Machine-learning estimates, not calculations

Q: What does surrogate r²SCAN give for I interstitial migration in HfO₂ (hafnia) (Pca2₁) (polar orthorhombic, 1- charge state)?
A: The migration barrier is 1.14 eV.

Q: What does ML-predicted r²SCAN give for migration of the Hf_C–V_C pair in SiC (silicon carbide) (P6₃mc) (4H, 1- charge state)?
A: The migration barrier is 4.24 eV.